Output of a DFT surrogate for possibly hypothetical materials (not calculations).

With ML-r2SCAN, we obtain for CsCo2Sn8 (Cccm) a DOS(E_F) of 0.367 per eV per atom.
Calculations on intermetallic Ta3Pt3Pd2 (Pmmm, No. 47) with ML-r2SCAN yield a DOS(E_F) of 0.607 per eV per atom.